Estimated by a model fitted to DFT

formula; symmetry; system; theory; result
zinc-blende GaAs; -; N_i interstitial beside a tin atom occupying a gallium site; estimated HSE06; binding energy when E_F lies at the valence band's top -0.19 eV
bixbyite In2O3; Ia-3; Y_In-Mn_i complex; surrogate HSE06; neutral-state association energy 0.08 eV
anatase TiO2; I41/amd; La substituting for Ti and Nb occupying one Ti site on neighbouring sites; ML-predicted HSE06; complex binding energy for total charge +1 -0.01 eV
4H-carborundum; P6_3mc; complex of Zn on the C site and interstitial vanadium; estimated DFT-HSE06; binding energy for Zn_C (q = 0) + vanadium_i (q = +2) → (Zn_C–vanadium_i) (q = +2) (energy cost of separating the pair) 2.36 eV
alpha-GaN; -; Re on the Ga sublattice immediately neighbouring substitutional Fe on the Ga site; ML-estimated HSE06; reaction energy gain for Fe_Ga(0) + Re_Ga(+1) → Fe_Ga–Re_Ga(+1) 0.37 eV
α-quartz SiO2; P3221; nearest-neighbor pair of a vacancy on the silicon site and a carbon atom occupying an oxygen site; ML-predicted HSE06; binding energy (positive if they attract) (C_O(0) + v_Si(-2) → C_O–v_Si(-2)) 5.29 eV
baddeleyite-type HfO2; -; Nb at a site normally held by Hf immediately neighbouring substitutional P on the Hf site; estimated HSE06; Fermi-level-dependent binding energy at the host's own trapped hole's level 0.23 eV
diamond; -; one H atom in an interstitial position in the first coordination shell of F occupying one C site; ML-predicted HSE06; binding energy (positive if they attract) (F_C(+1) + H_i(0) → F_C–H_i(+1)) 4.07 eV
A-La2O3; -; P on La's site next to a vacancy of La; ML-predicted HSE06; binding energy (positive if they attract) (P_La(0) + v_La(-3) → P_La–v_La(-3)) 0.51 eV
α-Al2O3; -; Ge substituting for Al beside As at an Al site; ML-predicted HSE06; binding energy when E_F lies at the conduction band's bottom -0.63 eV
zircon, ZrSiO4; -; Sb on Zr's site next to interstitial Mn; ML-estimated HSE06; energy gain upon Sb_Zr(+1) + Mn_i(+4) → Sb_Zr–Mn_i(+5) -1.57 eV
HfZrO4; Pc; Ti-on-Hf substitution paired with the S_O substitutional defect at nearest-neighbour distance, an ordered alloy; ML-estimated HSE06; binding energy (positive if they attract) (S_O(0) + Ti_Hf(-1) → S_O–Ti_Hf(-1)) 0.58 eV
β-Ga2O3; -; W_Ga-Y_Ga pair; ML-HSE06; binding energy for E_F pinned at the host's own trapped hole's level 0.04 eV
bulk 2H-MoS2; -; Li_Mo-W_Mo complex; ML-HSE06; pair binding energy at total charge -3 -0.09 eV
InGaZnO4; P2/m; Be on Zn's site next to Fe on Ga's site, an ordered alloy; ML-HSE06; energy released by the reaction Be_Zn(0) + Fe_Ga(0) → Be_Zn–Fe_Ga(0) 0.05 eV
bixbyite Sc2O3; -; Sc at a site normally held by O immediately neighbouring one C atom in place of a host O atom; surrogate HSE06; binding energy (positive if they attract) (C_O(+2) + Sc_O(+3) → C_O–Sc_O(+5)) 1.28 eV
quartz-type GeO2; -; C_O substitution paired with a Be interstitial; estimated HSE06; E_B (neutral) 4.18 eV
wurtzite AlN; -; single W atom replacing Al paired with one Li atom in an interstitial position at nearest-neighbour distance; ML-predicted HSE06; energy lowering upon pairing, W_Al(-2) + Li_i(+1) → W_Al–Li_i(-1) 2.06 eV
beta-Si3N4; -; Ge on Si's site next to interstitial Na; ML-estimated HSE06; binding energy of the complex formed via Ge_Si(-2) + Na_i(+1) → Ge_Si–Na_i(-1) 2.02 eV
germanium; -; P on Ge's site next to Te on Ge's site; estimated HSE06; binding energy associated with P_Ge(+1) + Te_Ge(+2) + e⁻ → P_Ge–Te_Ge(+2) -0.26 eV
hafnon (HfSiO4); -; nearest-neighbor pair of a Cu_i interstitial and carbon at an oxygen site; ML-HSE06; binding energy associated with C_O(-2) + Cu_i(-1) → C_O–Cu_i(-3) 0.45 eV
zinc-blende BAs; -; Cl on As's site next to interstitial F; ML-predicted HSE06; binding energy (positive if they attract) (between neutral defects) 2.63 eV
C-type Y2O3; -; nearest-neighbor pair of substitutional Zr on the Y sublattice and substitutional Li on the Y sublattice; ML-estimated HSE06; binding energy associated with Li_Y(+1) + Zr_Y(+1) → Li_Y–Zr_Y(+2) 0.13 eV
rutile SnO2; P42/mnm; 1NN complex of a single Hf atom replacing Sn with one Si atom in place of a host Sn atom; ML-estimated HSE06; charge-neutral pair binding energy 0.16 eV
h-BN; P63/mmc; Y on B's site next to interstitial Cr; estimated HSE06; binding energy in the neutral charge state 1.54 eV
tetragonal SrTiO3; I4/mcm; Sb on Ti's site next to interstitial Cr; surrogate HSE06; binding energy (positive if they attract) (Sb_Ti(+1) + Cr_i(0) → Sb_Ti–Cr_i(+1)) 0.04 eV
cubic InP; F-43m; nearest-neighbor pair of Be at an In site and Al at an In site; ML-predicted HSE06; binding energy in the neutral charge state -0.06 eV
ceria (CeO2); Fm-3m; Ni at an interstitial site immediately neighbouring B occupying one Ce site; ML-estimated HSE06; binding energy (positive if they attract) (B_Ce(0) + Ni_i(+3) → B_Ce–Ni_i(+3)) 2.31 eV
B4 ZnO; -; Sn_Zn-Li_i complex; surrogate HSE06; binding energy (positive if they attract) (between neutral defects) 0.06 eV
rhombohedral LaAlO3; -; C_O-Sc_La complex; estimated HSE06; fixed-charge binding energy (q = -2) 0.28 eV
monoclinic ZrO2; -; Si on Zr's site next to interstitial Co; ML-HSE06; charge-conserving binding energy for Si_Zr(-2) + Co_i(0) → Si_Zr–Co_i(-2) 1.12 eV
diamond cubic Si; Fd-3m; H interstitial beside a Cr interstitial; ML-estimated HSE06; fixed-charge binding energy (q = +1) 1.21 eV